Estimates from a network trained on simulations for real and hypothetical materials (not calculations):

1. strontium zirconium niobium oxynitride glass (Sr0.49Zr0.37Nb0.14O0.823N0.505): ML-r²SCAN+rVV10 (remark: a learned potential made the glass) Young's modulus E 78 GPa
2. amorphous Ti57In29P14 oxide: ML-r²SCAN+rVV10 (remark: a learned potential made the glass) Young's modulus E 101 GPa
3. B0.67Zn0.33O1.34 glass: ML-r²SCAN+rVV10 (remark: a learned potential made the glass) Young's modulus E 58 GPa
4. glassy Fe0.81B0.13Mo0.06: ML-DFT (r2SCAN) (remark: a learned potential made the glass; the modulus is about 15% above a fully relaxed glass's) Young's modulus E 160 GPa